Estimates from a network trained on simulations for materials that may not exist

## Ca2Cd2As2Se [R-3m], temperature: 300
ML-r2SCAN+rVV10 results
isotopically pure average lattice thermal conductivity at 300 K (r2SCAN, BTE): 3.16 W/m·K

## Ca₃Sc₆Be₂Ge₃O₂₀ [P2₁, #4]
ML-HSE06 results
estimated band gap: 5.78 eV